Estimated by a model fitted to DFT

Compound & Space group & Case & Method & Remark & Result \\
\hline
monoclinic HfO2 & P21/c & N on O's site next to Se on O's site & estimated hybrid DFT (HSE06) & - & association energy for (N_O-Se_O)^{+5} from N_O^{+3} + Se_O^{+2} (energy released on pairing) 1.35 eV \\
monoclinic ordered Hf0.5Zr0.5O2 & Pc & Fe_i-Ta_Hf complex, an ordered alloy & estimated hybrid DFT (HSE06) & shallow levels aren't counted & transition level (+5/+4) above E_v 0.92 eV \\
m-zirconium(IV) oxide & - & N_i-Cu_i complex & ML-hybrid DFT (HSE06) & - & association energy for (Cu_i-N_i)^{+3} from Cu_i^{+2} + N_i^{+1} (energy released on pairing) 0.05 eV \\
wurtzite ZnO & P63mc & Ga on Zn's site next to Sn on Zn's site & ML-predicted hybrid DFT (HSE06) & shallow levels aren't counted & triple donor level (+3/+2) above E_v 1.96 eV \\